Learned estimates of DFT results for real and hypothetical materials

We ran ML-r2SCAN+rVV10 on monolayer antimonene on VN(100) and found that its work per unit area to rigidly separate the interface is 0.56 J m⁻². We ran ML-r2SCAN+rVV10 on CeRb<sub>4</sub>IBr<sub>11</sub> (P1) and found that its m<sub>h</sub>* is 7.7 m_e. We ran ML-HSE06 on the point defect Se<sub>P</sub> in CdSbP (C2) (remark: further charges may be stable) and found that its charge-state transition level (+1/0) referenced to the VBM is 0.70 eV. We ran ML-r2SCAN+rVV10 on hexagonal LiPd(10-11) on cubic Y<sub>2</sub>O<sub>3</sub>(110) (remark: this method failed a lab check) and found that its W<sub>sep</sub> is 1.44 J m⁻². We ran ML-r2SCAN with HSE06 band edges on the point defect O<sub>i</sub> in TaGaBa<sub>2</sub>O<sub>6</sub> (P-3m1) (remark: further charges may be stable) and found that its charge-state transition level (0/-1) referenced to the VBM is 2.79 eV. We ran ML-r2SCAN+rVV10 on the (100) face of PtGeSe (P2<sub>1</sub>3) and found that its valence band maximum below the vacuum level is 5.38 eV. We ran ML-RPBE on the (110) surface of Ti8PdCu3 (P4/mmm) and found that its adsorption energy of atomic hydrogen at the GGA-RPBE level is -0.91 eV. We ran ML-HSE06 on the point defect N<sub>Se</sub> in kesterite ZnAg<sub>2</sub>SiSe<sub>4</sub> (remark: further charges may be stable) and found that its charge-state transition level (0/-1) referenced to the VBM is 0.15 eV.